ML estimates for materials that may not exist (not first-principles results)

We ran ML-r²SCAN+rVV10 on Zn2SbN3 (Cc) (remark: without LO-TO splitting) and found that its maximum zone-center phonon frequency (no LO-TO splitting) is 716 cm^-1.

We ran ML-HSE06 with spin-orbit coupling where it matters, over all directions on Ge(SeO4)2 (P21/c) (carriers: electrons) and found that its CBM effective mass is 0.52 m₀.

We ran ML-r²SCAN+rVV10 with HSE06 band edges on WC (10-10) on top of Cu2ZnGeSe4 (001) (remark: this method failed a lab check) and found that its n-type Schottky barrier is 0.42 eV.

When Au2F13 (P-1) is calculated with ML-r²SCAN+rVV10, the estimated bandgap is 0.16 eV.

When La3AsO7 (Cmcm) is calculated with ML-r2SCAN meta-GGA (remark: without LO-TO splitting), the maximum zone-center phonon frequency (no LO-TO splitting) is 720 cm^-1.

When MgBe3NOF9 (P3c1) is calculated with ML-r2SCAN meta-GGA, the effective mass of a hole (m*h) is 20.6 m₀.

We ran ML-RPBE on the (131) surface plane of Fe24Si7GeC4 (C2/m) and found that its RPBE-calculated oxygen adsorption energy ΔE_O* is -0.48 eV.

We ran ML-r2SCAN meta-GGA on Mg2Ir5PNi2 (P4/mbm) and found that its heat of formation is -0.34 eV atom⁻¹.

We ran ML-HSE06+D3 on BiMg2SbP2Cl4 (R3m) and found that its estimated bandgap is 1.42 eV.

When Si39Cs41 (P-4m2) is calculated with ML-HSE06 hybrid DFT, the estimated bandgap is 0.50 eV.

We ran ML-HSE06 hybrid DFT on the (110) surface of Li2Ti2VN5 (C2) (from the bulk band edges) and found that its IP is 5.01 eV.

When LiAc2AgO4 (P21) is calculated with ML-r2SCAN meta-GGA, the shear modulus of elasticity is 32.4 GPa.

When amorphous Sr72Ti25Ta3 oxide is calculated with ML-r²SCAN with HSE06's shift (remark: a learned potential made the glass; this method failed a lab check), the estimated band gap energy by the Tauc method is 4.58 eV.

When Co2CuGaSn2 (Cmmm) is calculated with ML-r2SCAN meta-GGA, the shear modulus of elasticity is 64 GPa.

We ran ML-r²SCAN+D3 on amorphous As16S84 (remark: a learned potential made the glass) and found that its per-atom formation energy is 0.02 eV atom⁻¹.

We ran ML-r2SCAN meta-GGA on the (001) surface plane of NbCrB (Pnma) and found that its workfunction is 4.04 eV.

We ran ML-HSE06 hybrid DFT on Tl2HgGeTe4 (I-42m) (remark: without LO-TO splitting) and found that its maximum zone-center phonon frequency (no LO-TO splitting) is 224 cm^-1.

We ran ML-HSE06 hybrid DFT on the point defect N_O in CaFe2O4-type SrSc2O4 (remark: further charges may be stable) and found that its acceptor level (0/-) above Ev is 1.90 eV.

When the (001) surface plane of C10H12I10Se8 (P-1) (from the bulk band edges) is calculated with ML-r²SCAN+rVV10, the IP is 5.17 eV.

We ran ML-r2SCAN meta-GGA on SrLaMgSbO6 (P-1) and found that its clamped-ion dielectric permittivity ε(∞) is 3.84.

We ran ML-r²SCAN+rVV10 with HSE06 band edges on the ScAlN2 (110) [wurtzite (10-10)]/BaHBr (001) heterojunction and found that its barrier height for holes going from ScAlN2 to BaHBr is 0.90 eV.

We ran ML-r²SCAN+U and HSE06 on Be2NiO3 (P21/c) and found that its static dielectric constant κ is 8.0.

When the point defect F_Se in GeSe2 (I-42d) is calculated with ML-HSE06 hybrid DFT (remark: further charges may be stable), the donor level (+/0) above Ev is 1.09 eV.

We ran ML-DFT (PBEsol) on the (10-11) surface plane of InHf3 (R-3m) and found that its surface energy σ is 1.83 J m⁻².

We ran ML-r²SCAN+rVV10 on Li8Be7CdSb8 (Pmn21) and found that its r2SCAN-BTE orientationally averaged lattice thermal conductivity at 300 K in the isotopically pure limit is 3.4 W/mK.

When 1L-PdSe2 contacted by Au (100) is calculated with ML-r²SCAN+rVV10, the Wad (unrelaxed) is 0.96 J m⁻².

We ran ML-r²SCAN+rVV10 on a film of Ge4As2Te7 (0001) on SrF2 (111) (remark: this method failed a lab check) and found that its separation work is 0.25 J m⁻².

When the (001) surface plane of SrAlIO6 (P312) is calculated with ML-r2SCAN meta-GGA, the IP is 4.39 eV.

When CuSbP2S2O4 (Pm) is calculated with ML-r²SCAN+rVV10, the estimated bandgap is 1.71 eV.

We ran ML-r²SCAN+rVV10 on Na3BaSr2Bi3 (Amm2) and found that its effective mass of a hole (m*h) is 0.39 m₀.

We ran ML-r2SCAN meta-GGA on GdFeCF2 (P3m1) and found that its CBM effective mass is 1.17 m₀.

When S vacancy in C15H16O3S (Pc) is calculated with ML-r²SCAN+rVV10 with HSE06 band edges (remark: further charges may be stable), the acceptor level (0/-) above Ev is 3.65 eV.